Machine-learning estimates, not calculations

Crystal & Space group & System & Functional & Result \\
\hline
diamond cubic Si & Fd-3m & Pt-on-Si substitution paired with Cl at a site normally held by Si at nearest-neighbour distance & surrogate HSE06 & binding energy, neutral complex from neutral partners 2.03 eV \\
monoclinic ZrO2 & P21/c & C_Zr-Li_i complex & surrogate HSE06 & energy lowering upon pairing, C_Zr(+1) + Li_i(+1) → C_Zr–Li_i(+2) 0.99 eV \\
baddeleyite-type HfO2 & - & Se_O-W_Hf pair & ML-predicted HSE06 & binding energy (positive if they attract) (Se_O(0) + W_Hf(+1) → Se_O–W_Hf(+1)) 0.54 eV \\
HfZrO4 & Pc & Ti on Hf's site next to interstitial Fe, an ordered alloy & ML-HSE06 & binding energy (positive if they attract) (between neutral defects) 0.64 eV \\
β-Ga2O3 & C2/m & Li on Ga's site next to a vacancy of Ga & ML-estimated HSE06 & charge-conserving binding energy for Li_Ga(-2) + v_Ga(-2) → Li_Ga–v_Ga(-4) -0.81 eV \\
InGaZnO4 & P2/m & lithium substituting for gallium beside hafnium on the gallium site, an ordered alloy & ML-HSE06 & neutral complex dissociation energy 2.91 eV \\
wurtzite GaN & P63mc & first-neighbour pair formed by a single Hf atom replacing Ga and one Li atom in place of a host Ga atom & ML-HSE06 & binding energy of the neutral pair 3.36 eV \\
tetragonal SrTiO3 & - & vacancy on the Sr site beside W on the Sr site & ML-HSE06 & charge-conserving binding energy for W_Sr(+3) + v_Sr(-2) → W_Sr–v_Sr(+1) 0.44 eV \\
α-Al2O3 & - & substitutional Ba on the Al site adjacent to the Fe_Al substitutional defect & ML-estimated HSE06 & complex binding energy with E_F at the valence band's top -0.37 eV \\
w-AlN & - & Ga at an Al site beside As on the N site & ML-predicted HSE06 & binding energy for all-neutral constituents 0.14 eV \\